# Surrogate-model predictions for real and hypothetical materials (not first-principles results)

formula & symmetry & case & theory & remark & result \\
\hline
Eu2SiO5 & P21/c & N on O's site, in the growth that favours it most & ML-r2SCAN with HSE06 band edges & further charges may be stable & defect formation energy E^f for a mid-gap Fermi level 2.4 eV \\
K$_{3}$GdB$_{6}$Cl$_{24}$ & Pmma & - & ML-r2SCAN and HSE06 & - & optical dielectric constant 2.6 \\
GeSbS & Pnna & - & ML-r2SCAN+D4 & - & bulk modulus B 21 GPa \\
GdC$_{6}$N$_{9}$ & Cmcm & - & ML-r2SCAN & - & predicted E$_{g}$ 3.6 eV \\
TbNaFr$_{2}$Cl$_{6}$ & Fm$\bar{3}$m & - & ML-HSE06 & - & optical dielectric constant 2.8 \\
AlMgSi & I$\bar{4}$m2 & - & ML-r2SCAN, quasi-harmonic to first order & - & average linear CTE at 300 K (r2SCAN) 17 ×10⁻⁶ K⁻¹ \\
SrSn0.75Ti0.25O3/PbTiO3 on SrTiO3(001) & - & - & an ML model of a dielectric-dependent hybrid with spin–orbit coupling & this method failed a lab check & valence band discontinuity ΔE$_{v}$ (positive if higher in SrSn$_{0.75}$Ti$_{0.25}$O$_{3}$) -1.6 eV \\
HfGe/Ga$_{2}$AsP(001) metal-semiconductor junction & - & - & ML-r2SCAN & - & areal energy density of the interface 0.6 J m-2 \\